Fe9Si (Ima2) by ML-DFT (r2SCAN) -> bulk elastic modulus 171 GPa
interface between IrSn2 and 4H-SiC(000-1) by ML-r2SCAN with HSE06 band edges (remark: this method failed a lab check) -> n-type Schottky barrier 1.43 eV
Ca5Cu10Ni2Bi6Rh7 (No. 63) by ML-DFT (r2SCAN) (remark: without LO-TO splitting) -> top zone-centre optical mode 255 1/cm
amorphous As0.54S0.24Ge0.22 by ML-r2SCAN with HSE06's shift (remark: a learned potential made the glass; this method failed a lab check) -> predicted E_Tauc 0.96 eV
C7H13Cl2Mo2NO6 (P-1), (010) surface, from the bulk band edges by ML-hybrid DFT (HSE06) -> E_vac − E_VBM 6.24 eV
Bi(0001) coating on ZrO2(111) (baddeleyite structure) by ML-r2SCAN+rVV10 with HSE06 band edges -> n-type Schottky barrier 1.42 eV
Ti2NbO2N (Amm2), (001) surface by ML-DFT (PBEsol) -> surface energy 2.02 J/m²
Fm-3m KF(100) on P4/nmm BaHBr(001) by ML-r2SCAN+rVV10 with HSE06 band edges -> valence-band edge of KF above that of BaHBr -2.31 eV
SrO2(001)/SrH2(100) heterostructure by ML-r2SCAN+rVV10 with HSE06 band edges -> valence-band edge of SrO2 above that of SrH2 -0.79 eV
Si0.09375Ge0.90625/In0.8125Al0.0625Ga0.125As on GaSb(001) by ML-HSE06 with spin–orbit coupling (remark: this method failed a lab check) -> conduction-band edge of In0.8125Al0.0625Ga0.125As above that of Si0.09375Ge0.90625 -0.03 eV
Zr2ScIn4Si2Ir2 (No. 129) by ML-DFT (r2SCAN) -> bare plasma frequency ω_pl 3.19 eV
Be2GeSiP4 (No. 82), Nb dopant on a Ge site by ML-hybrid DFT (HSE06) (remark: further charges may be stable) -> (0/−1) defect level above the top of the valence band 1.34 eV